In place of calculations or measurements, all entries below give a machine-learned model's estimate of what the named method would yield. Some random noise has been added.

We consider palladium at an interstitial site neighboring zinc at an interstitial site in diamond-cubic germanium (Fd-3m), for which the ML-HSE06 hybrid DFT binding energy (positive if they attract) (between neutral defects) is 0.6 eV.
ML-r2SCAN meta-GGA bulk-to-interface segregation energy for the Mg-on-Si substitution at the interface between NbPtSi and Si (001) (remark: an idealized interface): -2.9 eV.
The ML-HSE06 hybrid DFT prediction for the association energy (neutral pair from neutral constituents, isolated defects minus complex) of the Ti_Ge-Cu_i complex in Ge is 0.8 eV.
ML-HSE06 hybrid DFT predicts the pair binding energy for neutral pair from neutral constituents (positive = bound) for tantalum substituting for zirconium neighboring tellurium substituting for oxygen in monoclinic zirconium oxide to be 0.08 eV.
Density functional theory with ML-HSE06 hybrid DFT puts the binding energy (positive if they attract) (between neutral defects) for a defect pair of carbon incorporated on the oxygen sublattice and the oxygen self-interstitial in wurtzite BeO (P63mc) at about 4.8 eV.
Estimated binding energy Eb (neutral defects, positive means attraction) for phosphorus-site bismuth adjacent to an interstitial tantalum atom (Bi_P–Ta_i) in zinc-blende gallium(III) phosphide (F-43m) (ML-HSE06 hybrid DFT): 0.3 eV.
For reference, the ML-r2SCAN+rVV10 work of separation for Ga (010) on Sr-terminated cubic perovskite-type SrVO₃ (001) with 1/2 ML of B where the two meet (remark: this method has passed no lab check, and failed one on pairs that react) is 1.7 J m⁻².
Density functional theory with ML-HSE06 hybrid DFT puts the binding energy (energy cost of separating the pair) for neutral defects for a vacancy of O next to vanadium on Al's site in rhombohedral LaAlO3 (R-3c) at 0.5 eV.
With exchange and correlation described by ML-r2SCAN+rVV10, the work of separation for a layer of Be (0001) on a substrate of rutile-type MgF₂ (101) with H at 0.21 monolayer coverage sandwiched between them (remark: this method failed a lab check: a work of adhesion's change between two substrates) is 0.2 J m⁻².
We report the ML-r2SCAN meta-GGA energy of segregation (dopant at the optimal interface site minus dopant in the semiconductor) for the Mo/Si (110) interface with a substitutional As atom (remark: an idealized interface) as -0.5 eV.
